At the ML-r²SCAN + SOC level, Al4CdP4Se in R3m shows a magnitude of the conduction-band spin splitting of 0.1 meV.

At the ML-r²SCAN + SOC level, Cu12Bi3Sb3Au2S16 in Pmn21 shows a magnitude of the conduction-band spin splitting of 23.6 meV.